Surrogate-model predictions

estimated r2SCAN+rVV10 predicts that I4/mcm Ta5Si3(101) on P63/mmc Ti(10-10) has an ideal work of separation of 4.63 J m⁻².